Values estimated by a neural network for known or invented materials (not simulated directly).

IrFeV2 (space group #123); ML-r2SCAN meta-GGA; plasma frequency 4.78 eV
rhodium (space group #166), Si at infinite dilution; ML-r2SCAN+rVV10; heat of solution from its element -1.60 eV
La0.5Y0.5ScO3/BiScO3 on SrZrO3(001); an ML model of a dielectric-dependent hybrid+SOC (remark: this method failed a lab check); hole barrier from the first layer into the second -0.78 eV
NbBrO5 (space group #6); ML-r2SCAN meta-GGA; formation energy -1.30 eV per atom